Learned estimates of DFT results for known or invented materials (not first-principles results)

Compound	Symmetry	Functional	Predicted band gap E_g [eV]
Sr2V8Ga11Pd4	Immm	ML-hybrid DFT (HSE06)	0.00